ML estimates for materials that may not exist (not simulated directly):

When In2GaScSb4 [No. 82] is calculated with ML-HSE, the estimated band gap is 1.06 eV. We ran ML-HSE06+D3 on Cu3TaO2Se2 [No. 35] and found that its heat of formation is -1.07 eV atom⁻¹. We ran ML-r2SCAN+rVV10 with HSE06 band edges on I41/amd YSi2(101) on Fm-3m CaF2(110) (remark: this method failed a lab check) and found that its electron Schottky barrier is 2.38 eV. When an O vacancy defect (v_O) in K3NaRu2O8 [No. 15] is calculated with ML-DD-RSH-CAM (remark: further charges may be stable), the E(+/0) - E_VBM is 2.61 eV. When the (10-14) face of LiErSe2 [No. 166] (from the bulk band edges) is calculated with ML-HSE (remark: 4f levels left out), the E_vac − E_VBM is 5.57 eV. When a NbB/α-Ga2O3 (0001) Schottky junction is calculated with ML-r2SCAN with HSE06 band edges (remark: this method failed a lab check), the electron Schottky barrier is 0.27 eV. We ran ML-HSE on Y2Cu2O5 [No. 12] and found that its estimated band gap is 3.09 eV. When monolayer MoSSe (Se side down) on Cd(0001) is calculated with ML-r2SCAN+rVV10, the unrelaxed work of adhesion is 0.46 J/m^2. We ran ML-r²SCAN on the Sc impurity in Au at T = 600 K and found that its free energy of solute segregation to grain boundaries is -0.16 eV. When Ba2Ra2TlSbO8 [No. 65] is calculated with ML-r²SCAN (remark: without LO-TO splitting), the highest phonon wavenumber at q = 0 (without LO–TO splitting) is 684 cm^-1. When a film of LaSe (100) [Fm-3m] on SrO (100) [Fm-3m] is calculated with ML-r2SCAN+rVV10 with HSE06 band edges (remark: this method failed a lab check), the electron Schottky barrier is 0.60 eV. When Zn4SnO5 [No. 12] is calculated with ML-HSE, the estimated band gap is 0.91 eV.